Crystal & Space group & System & Theory & Remark & Result \\
\hline
glassy BaLaWON (25.8 at.% Ba, 19.1 at.% La, 2.9 at.% W, 30.3 at.% O and 21.9 at.% N) & - & - & ML-r2SCAN meta-GGA & a learned potential made the glass & static dielectric constant 21.9 \\
Y₄BNp₃ & Pm3̄m & (B_Np + Np_B) defect complex, charge: 0 & ML-r2SCAN meta-GGA & - & energy to exchange two nearby atoms 2.51 eV \\